# Approximate values from a learned model for possibly hypothetical materials (not first-principles results)

RbSnH<sub>5</sub> (space group No. 46) was studied in ML-r2SCAN + SOC, where its E<sub>g</sub> (r2SCAN+SOC) equals 2.76 eV.